{"formula": "BiInO2(OH)2", "sg": "No. 8", "case": "(1 1 1)-oriented surface", "xc": "ML-r2SCAN+rVV10", "surface energy [J/m²]": 0.76}
{"formula": "Ta35WSe18", "sg": "No. 8", "case": "(1 1 1)-oriented surface", "xc": "ML-DFT (r2SCAN)", "surface energy [J/m²]": 1.11}
{"formula": "NaGaW2O8", "sg": "No. 12", "case": "(0 0 1)-oriented surface", "xc": "ML-DFT (r2SCAN)", "surface energy [J/m²]": 0.38}
{"formula": "In5Ga2AlAs8", "sg": "No. 81", "case": "(1 0 3)-oriented surface", "xc": "ML-DFT (r2SCAN)", "surface energy [J/m²]": 0.69}
{"formula": "LaPdPtGa2", "sg": "P-31m", "case": "(11-20) surface", "xc": "ML-DFT (r2SCAN)", "surface energy [J/m²]": 1.13}
{"formula": "K15Li10Fe4Sn6", "sg": "Pm", "case": "(10-1) surface", "xc": "ML-DFT (r2SCAN)", "surface energy [J/m²]": 0.20}
{"formula": "Ta6Co5", "sg": "No. 194", "case": "(10-10)-oriented surface", "xc": "ML-DFT (r2SCAN)", "surface energy [J/m²]": 2.85}
{"formula": "Sr6CdIr3O10", "sg": "No. 174", "case": "(12-30)-oriented surface", "xc": "ML-DFT (r2SCAN)", "surface energy [J/m²]": 0.95}